Actually the ML-estimated volume per atom V₀ of TiO₁₂ (Fm3̄m, No. 225) is 14.4 Å³.
Actually the ML-estimated characteristic Debye temperature of CaEuH₆Ir is 355 K.